ML estimates for known or invented materials:

- a-Sc0.9Hf0.1O1.13N0.28 gate dielectric on ML MoS2: ML-r²SCAN with hybrid band edges (remark: a learned potential made the glass; this method failed a lab check) CBO (Sc0.9Hf0.1O1.13N0.28 relative to MoS2) 2.45 eV
- a-Sc0.6Al0.4O1.5 gate dielectric on InGaAs2: ML-r²SCAN with hybrid band edges (remark: a learned potential made the glass; this method failed a lab check) CBO (Sc0.6Al0.4O1.5 relative to InGaAs2) 3.02 eV
- a-Si0.8Zr0.2O2 gate dielectric on ML MoS2: ML-r²SCAN with hybrid band edges (remark: a learned potential made the glass; this method failed a lab check) CBO (Si0.8Zr0.2O2 relative to MoS2) 2.81 eV
- a-Sc0.8Si0.2O1.6 gate dielectric on InP: ML-r²SCAN with hybrid band edges (remark: a learned potential made the glass; this method failed a lab check) CBO (Sc0.8Si0.2O1.6 relative to InP) 2.96 eV